Output of a DFT surrogate for known or invented materials.

Calculations on the interface between Pt₃Sn(111) and C-ended tungsten carbide-type WC(0001) with ML-r²SCAN+rVV10 (remark: this method failed a lab check) yield a work of separation (WoS) of 3.85 J/m^2.

Calculations on the interface between Pb(111) and MoSi-ended A15-type Mo₃Si(001) with ML-r²SCAN+rVV10 (remark: this method failed a lab check) yield a work of separation (WoS) of 1.93 J/m^2.

With ML-r²SCAN+rVV10, we obtain for the interface between Au(001) and litharge-type PbO(001) (remark: this method failed a lab check) a work of separation (WoS) of 0.77 J/m^2.

Calculations on the interface between Tl(0001) and MnP-type NiGe(011) with ML-r²SCAN+rVV10 (remark: this method failed a lab check) yield a work of separation (WoS) of 1.27 J/m^2.

With ML-r²SCAN+rVV10, we obtain for the interface between Tl(0001) and rutile-type MgF₂(110) (remark: this method failed a lab check) a work of separation (WoS) of 0.36 J/m^2.

With ML-r²SCAN+rVV10, we obtain for Ag(001) on VC(001) (rock salt structure) (remark: this method failed a lab check) a work of separation (WoS) of 1.61 J/m^2.

Calculations on the interface between Ta(110) and rhombohedral MoB2-type MoB₂(011̄2) with ML-r²SCAN+rVV10 (remark: this method failed a lab check) yield a work of separation (WoS) of 4.78 J/m^2.

With ML-r²SCAN+rVV10, we obtain for the interface between Ni(001) and TiSi₂(001) (C54 type) (remark: this method failed a lab check) a work of separation (WoS) of 4.73 J/m^2.